Estimated by a model fitted to DFT

α-quartz SiO₂ (space group P3₂21), pair made of As at the O position and N at the O position; surrogate DFT-HSE06 (remark: shallow levels aren't counted); double donor level (2+/+) below E_c 6.1 eV
β-Si3N4 (space group P63/m), B on Si's site next to Zr on Si's site; ML-estimated DFT-HSE06; binding energy (isolated defects minus complex) for (B(Si)-Zr(Si))⁰ formed from B(Si)⁰ + Zr(Si)⁰ 0.45 eV
sinoite (Si₂N₂O), pair made of Al at the Si position and W at the Si position; ML-predicted DFT-HSE06; binding energy (isolated defects minus complex) for Fermi energy at mid-gap 0.5 eV
4H-SiC, pair made of a C-site vacancy and an interstitial K atom; surrogate DFT-HSE06; binding energy (isolated defects minus complex) for (V(C)-Kᵢ)⁰ formed from V(C)⁻ + Kᵢ⁺ 2.07 eV
β-Ga₂O₃ (space group C2/m), pair made of Si at the O position and Zr at the Ga position; surrogate DFT-HSE06; binding energy (isolated defects minus complex) for (Si(O)-Zr(Ga))³⁺ formed from Si(O)²⁺ + Zr(Ga)⁺ -0.84 eV
diamond cubic Si (space group Fd3̄m), pair made of substitutional S and an interstitial Li atom; ML-estimated DFT-HSE06; binding energy (isolated defects minus complex) for (S(Si)-Liᵢ)⁰ formed from S(Si)⁰ + Liᵢ⁺ + e⁻ 0.78 eV
bixbyite In₂O₃, pair made of C at the O position and an interstitial K atom; ML-predicted DFT-HSE06 (remark: shallow levels aren't counted); transition level (5+/3+) below E_c 0.71 eV
Al2O3 (space group C2/m), Te migration by the interstitial mechanism, θ-phase, charge +2; ML-predicted DFT-r2SCAN; migration barrier 0.77 eV
ZnO (space group P63mc), Cr migration by the interstitial mechanism, wurtzite, charge +2; estimated DFT-HSE06; migration barrier 0.91 eV
wurtzite BeO (space group P6₃mc), pair made of F at the O position and Te at the O position; estimated DFT-HSE06; binding energy (isolated defects minus complex) for (F(O)-Te(O))³⁺ formed from F(O)⁺ + Te(O)²⁺ -0.63 eV
wurtzite GaN, pair made of Ta at the Ga position and a N interstitial; estimated DFT-HSE06; binding energy (isolated defects minus complex) for neutral pair from neutral constituents 2.24 eV
rutile GeO₂ (space group P4₂/mnm), interstitial Co (Coᵢ) diffusion, charge state 0; ML-estimated DFT-HSE06; migration barrier 0.22 eV
zinc-blende GaSb, pair made of In at the Ga position and an interstitial Mn atom; ML-estimated DFT-HSE06 (remark: shallow levels aren't counted); donor level (+/0) above E_v 0.48 eV
tetragonal SnO (space group P4/nmm), interstitial Br (Brᵢ) diffusion, charge state +1; surrogate DFT-r2SCAN; migration barrier 0.5 eV
anatase TiO₂ (space group I4₁/amd), interstitial Bi (Biᵢ) diffusion, charge state +3; ML-estimated DFT-r2SCAN; migration barrier 1.37 eV
CuAu-I ordered InGaAs₂ (space group P4̄m2), pair made of Ge at the In position and an interstitial Be atom, alloy in an ordered configuration; surrogate DFT-HSE06; binding energy (isolated defects minus complex) for neutral pair from neutral constituents -0.08 eV